Machine-learning estimates, not calculations

tetragonal Ni3P(110) with a monoclinic Pt6Si5(001) overlayer was studied in ML-r²SCAN+rVV10, where its work of separation (WoS) equals 2.8 J/m².
hexagonal YCuO2(11-22) with a cubic RbGeI3(100) overlayer was studied in ML-r²SCAN+rVV10, where its work of separation (WoS) equals 0.9 J/m².
monoclinic MgV2O6(001) with a hexagonal Pt2B(0001) overlayer was studied in ML-r²SCAN+rVV10 (remark: this method failed a lab check: work of separation), where its work of separation (WoS) equals 1 J/m².
Within ML-r²SCAN+rVV10, fcc Pd(100) with a cubic Ti2C(100) overlayer is found to have a work of separation (WoS) of 4.2 J/m².
Within ML-r²SCAN+rVV10, trigonal MgI2(0001) with a rhombohedral SbI3(0001) overlayer is found to have a work of separation (WoS) of 0.2 J/m².
Within ML-r²SCAN+rVV10, P4/mmm MnPt(101) on R-3 ZnPtF6(01-12) (remark: this method failed a lab check: work of separation) is found to have a work of separation (WoS) of 1.9 J/m².
Within ML-r²SCAN+rVV10, tetragonal Mo3B2(201) with a cubic MgPd(110) overlayer is found to have a work of separation (WoS) of 3.3 J/m².
Within ML-r²SCAN+rVV10, body-centered tetragonal In(001) with a tetragonal Nb5Si3(100) overlayer is found to have a work of separation (WoS) of 2.5 J/m².
Within ML-r²SCAN+rVV10, fcc Pt(110) with a hexagonal TaB2(0001) overlayer is found to have a work of separation (WoS) of 6.2 J/m².
Within ML-r²SCAN+rVV10, β-Mo2N(001) with a marcasite-type CuSe2(010) overlayer is found to have a work of separation (WoS) of 2.2 J/m².
Pm-3m YZn(110) on P21/m Zn3Mo2O9(001) was studied in ML-r²SCAN+rVV10 (remark: this method failed a lab check: work of separation), where its work of separation (WoS) equals 2.3 J/m².
Within ML-r²SCAN+rVV10, cubic TiN(100) with a cubic FeRh(111) overlayer is found to have a work of separation (WoS) of 2.3 J/m².